Properties predicted by machine learning for possibly hypothetical materials (not calculations):

Crystal & Functional & Remark & Interfacial cleavage energy [J m⁻²] \\
\hline
Zn(0001)/Ni2Si(101) interface & ML-r²SCAN+rVV10 & this method failed a lab check & 2.37 \\
Pt(111)/HfC(001) interface & ML-r²SCAN+rVV10 & this method failed a lab check & 3.48 \\